Estimated by a model fitted to DFT

crystal	method	work of separation [J/m²]
Cm AlGa3N4(010) [wurtzite (11-20)] on P-31m SrSb2O6(10-12)	ML-estimated r2SCAN+rVV10	1.78